| Formula | Functional | Remark | n-type SBH [eV] |
|---|---|---|---|
| Sc3RuC4/Si(100) interface | ML-r2SCAN with HSE06 band edges | this method failed a lab check | 0.2 |